Estimated by a model fitted to DFT

monoclinic HfO2 (space group P21/c), Mg on Hf's site next to interstitial Be
functional: estimated hybrid DFT (HSE06)
binding energy of the complex (Mg_Hf^{0} + Be_i^{+2} -> (Mg_Hf-Be_i)^{+2}, positive = bound): 0.6 eV

α-Al2O3, interstitial Ni atom complexed with O-site Te
functional: ML-hybrid DFT (HSE06)
binding energy of the complex (neutral defects, positive = bound): 0.63 eV

α-GaN, Ga-site Sc complexed with Ga-site Lu
functional: ML-predicted hybrid DFT (HSE06)
binding energy of the complex (EF = Ev + Eg/2, positive = bound): -0.01 eV

3C-SiC (space group F-43m), C on Si's site next to Fe on Si's site
functional: surrogate hybrid DFT (HSE06)
binding energy of the complex (C_Si^{0} + Fe_Si^{+1} -> (C_Si-Fe_Si)^{+1}, positive = bound): 0.29 eV

monoclinic Ga2O3, interstitial Li atom complexed with Ga-site Sb
functional: ML-hybrid DFT (HSE06)
binding energy of the complex (Fermi level at the host's own trapped hole's level, positive = bound): -0.68 eV

m-ZrO2, Zr-site Nb complexed with Zr-site B
functional: ML-predicted hybrid DFT (HSE06)
binding energy of the complex (EF = Ev + Eg/2, positive = bound): 0.49 eV

quartz (SiO2) (space group P3221, No. 154), Si-site Lu complexed with Si-site Ca
functional: ML-estimated hybrid DFT (HSE06)
binding energy of the complex (n-type limit, EF = Ec, positive = bound): -1.5 eV